Machine-learning estimates, not calculations

formula & theory & W$_{sep}$ [J/m²] \\
\hline
Cmcm HfGe$_2$(001)/Fm$\bar{3}$m DyH$_2$(111) junction & ML-predicted r²SCAN+rVV10 & 1.72 \\
P$\bar{3}$m1 MgBr$_2$(0001)/R$\bar{3}$m RbTmO$_2$(10$\bar{1}$4) junction & ML-predicted r²SCAN+rVV10 & 0.28 \\